Estimated by a model fitted to DFT

Crystal & Space group & System & Theory & Result \\
\hline
4H-silicon carbide & P6$_{3}$mc & yttrium atom occupying a carbon lattice site paired with a nitrogen atom occupying a carbon lattice site (YC–NC) & ML-predicted DFT-HSE06 & E$_{b}$ (neutral pair from neutral constituents, positive = bound) 2.31 eV \\
zinc oxide & - & yttrium atom occupying a zinc lattice site paired with an aluminum atom occupying a zinc lattice site (YZn–AlZn) & ML-estimated DFT-HSE06 & E$_{b}$ (neutral pair from neutral constituents, positive = bound) -0.42 eV \\
2H-molybdenum disulphide & P6$_{3}$/mmc & interstitial sodium atom paired with a silicon atom occupying a sulfur lattice site ($\mathrm{Na_{i}}$–$\mathrm{Si_{S}}$) & estimated DFT-HSE06 & E$_{b}$ ($\mathrm{Si_{S}}$ (q = -1) + $\mathrm{Na_{i}}$ (q = +1) ⇌ ($\mathrm{Si_{S}}$-$\mathrm{Na_{i}}$) (q = 0), positive = bound) 0.57 eV \\
magnesium oxide & - & niobium atom occupying a magnesium lattice site paired with a lithium atom occupying a magnesium lattice site (NbMg–LiMg) & ML-estimated DFT-HSE06 & E$_{b}$ (neutral pair from neutral constituents, positive = bound) 5.55 eV \\
gallium nitride & - & chlorine atom occupying a nitrogen lattice site paired with a carbon atom occupying a gallium lattice site (ClN–CGa) & ML-estimated DFT-HSE06 & E$_{b}$ ($\mathrm{C_{Ga}}$ (q = +1) + $\mathrm{Cl_{N}}$ (q = 0) + e⁻ ⇌ ($\mathrm{C_{Ga}}$-$\mathrm{Cl_{N}}$) (q = 0), positive = bound) 2.25 eV \\
hexagonal boron nitride & - & strontium atom occupying a boron lattice site paired with a silver atom occupying a boron lattice site (SrB–AgB) & estimated DFT-HSE06 & E$_{b}$ ($\mathrm{Ag_{B}}$ (q = 0) + $\mathrm{Sr_{B}}$ (q = 0) ⇌ ($\mathrm{Ag_{B}}$-$\mathrm{Sr_{B}}$) (q = 0), positive = bound) 2.44 eV \\
gallium arsenide & - & molybdenum atom occupying a gallium lattice site paired with a carbon atom occupying a gallium lattice site (MoGa–CGa) & ML-predicted DFT-HSE06 & E$_{b}$ (Fermi energy at the valence band edge, positive = bound) -0.26 eV \\
zinc-blende SiGe & F-43m & Au on Ge's site next to C on Si's site, an ordered alloy & ML-DFT-HSE06 & E$_{b}$ ($\mathrm{Au_{Ge}}$ (q = 0) + $\mathrm{C_{Si}}$ (q = 0) ⇌ ($\mathrm{Au_{Ge}}$-$\mathrm{C_{Si}}$) (q = 0), positive = bound) 0.34 eV \\
monoclinic hafnia & P2$_{1}$/c & interstitial carbon atom paired with an iron atom occupying a hafnium lattice site ($\mathrm{C_{i}}$–$\mathrm{Fe_{Hf}}$) & surrogate DFT-HSE06 & E$_{b}$ ($\mathrm{Fe_{Hf}}$ (q = -1) + $\mathrm{C_{i}}$ (q = +4) ⇌ ($\mathrm{Fe_{Hf}}$-$\mathrm{C_{i}}$) (q = +3), positive = bound) 1.74 eV \\
silicon & - & interstitial sodium atom paired with a substitutional tellurium impurity ($\mathrm{Na_{i}}$–$\mathrm{Te_{Si}}$) & ML-DFT-HSE06 & E$_{b}$ ($\mathrm{Te_{Si}}$ (q = +2) + $\mathrm{Na_{i}}$ (q = +1) ⇌ ($\mathrm{Te_{Si}}$-$\mathrm{Na_{i}}$) (q = +3), positive = bound) -0.74 eV \\
alpha-aluminum oxide & R-3c & interstitial lithium atom paired with a fluorine atom occupying an oxygen lattice site ($\mathrm{Li_{i}}$–$\mathrm{F_{O}}$) & estimated DFT-HSE06 & E$_{b}$ ($\mathrm{F_{O}}$ (q = -1) + $\mathrm{Li_{i}}$ (q = +1) ⇌ ($\mathrm{F_{O}}$-$\mathrm{Li_{i}}$) (q = 0), positive = bound) 1.44 eV \\
germanium & - & substitutional tellurium impurity paired with a substitutional carbon impurity (TeGe–CGe) & ML-estimated DFT-HSE06 & E$_{b}$ ($\mathrm{C_{Ge}}$ (q = 0) + $\mathrm{Te_{Ge}}$ (q = +2) + 2 e⁻ ⇌ ($\mathrm{C_{Ge}}$-$\mathrm{Te_{Ge}}$) (q = 0), positive = bound) 0.42 eV \\
monoclinic zirconium dioxide & - & interstitial hydrogen atom paired with a sulfur atom occupying an oxygen lattice site ($\mathrm{H_{i}}$–$\mathrm{S_{O}}$) & surrogate DFT-HSE06 & E$_{b}$ ($\mathrm{S_{O}}$ (q = 0) + $\mathrm{H_{i}}$ (q = +1) ⇌ ($\mathrm{S_{O}}$-$\mathrm{H_{i}}$) (q = +1), positive = bound) 0.31 eV \\
HfZrO4 & Pc & Al on Zr's site next to Ge on Zr's site, an ordered alloy & ML-estimated DFT-HSE06 & E$_{b}$ (neutral pair from neutral constituents, positive = bound) 0.4 eV \\
aluminum nitride & - & tungsten atom occupying an aluminum lattice site paired with a boron atom occupying an aluminum lattice site (WAl–BAl) & ML-estimated DFT-HSE06 & E$_{b}$ ($\mathrm{B_{Al}}$ (q = 0) + $\mathrm{W_{Al}}$ (q = +1) ⇌ ($\mathrm{B_{Al}}$-$\mathrm{W_{Al}}$) (q = +1), positive = bound) 0.31 eV \\
α-quartz silica & - & interstitial sodium atom paired with a vacancy on the oxygen sublattice ($\mathrm{Na_{i}}$–$\mathrm{V_{O}}$) & ML-predicted DFT-HSE06 & E$_{b}$ (Fermi energy at the conduction band edge, positive = bound) 0.93 eV \\